1. Bi7Se24Sr8Y (P1): ML-r2SCAN+rVV10 θ_D 198 K
2. NbO6Sr3 (P21/c): ML-r2SCAN meta-GGA θ_D 407 K
3. CuPd4Sc2Sn (R-3m): ML-r2SCAN meta-GGA θ_D 236 K
4. Na2MgB4N4H20 (I41/a): ML-r2SCAN meta-GGA θ_D 381 K